compound  space group  method  α_dir(589 nm) [per μm]
InBiTeO6  P312  ML-r2SCAN+rVV10 shifted to the HSE06 gap  0.0
Zn3SnF8 (zinc tin fluoride)  Cm  ML-r2SCAN shifted to the HSE06 gap  0.0